Machine-learning estimates, not calculations

crystal & functional & remark & work of interfacial separation [J m⁻²] \\
\hline
Pm-3m HfRu(110) on Fddd BaAu2P4(001) & ML-predicted r2SCAN+rVV10 & this method failed a lab check: work of separation & 3.18 \\
Cmcm SrSn(001) on I4/mcm RbN3(100) & ML-predicted r2SCAN+rVV10 & this method failed a lab check: work of separation & 0.62 \\